According to ML-r2SCAN meta-GGA, Ir4Pt7 (P-1) has an atomisation energy per atom of 6.13 eV/atom. At the ML-r2SCAN meta-GGA level, LaCr2Si2C (P4/mmm) shows an atomisation energy per atom of 5.08 eV/atom. At the ML-r2SCAN meta-GGA level, Li3TiSiPt12 (P4/mbm) shows an atomisation energy per atom of 5.51 eV/atom. According to ML-r2SCAN+rVV10, Sc2SnSe (R-3m) has an atomisation energy per atom of 4.85 eV/atom. At the ML-r2SCAN+rVV10 level, LaSeI (Pmmn) shows an atomisation energy per atom of 4.83 eV/atom. At the ML-r2SCAN meta-GGA level, ZrPtRhPd (P2) shows an atomisation energy per atom of 6.12 eV/atom. According to ML-r2SCAN meta-GGA, Pt6Zn3S8 (R-3m) has an atomisation energy per atom of 4.13 eV/atom. According to ML-r2SCAN meta-GGA, Y4Bi3O (P4/nmm) has an atomisation energy per atom of 4.85 eV/atom. According to ML-r2SCAN meta-GGA, PrHg (Pm-3m) has an atomisation energy per atom of 2.88 eV/atom. At the ML-r2SCAN meta-GGA level, Mn4Cu2Ga2As (P1) shows an atomisation energy per atom of 3.42 eV/atom. At the ML-r2SCAN meta-GGA level, Tb2Cu2In (Cmmm) shows an atomisation energy per atom of 4.14 eV/atom. At the ML-r2SCAN meta-GGA level, MnCd2N3 (Cmmm) shows an atomisation energy per atom of 3.27 eV/atom.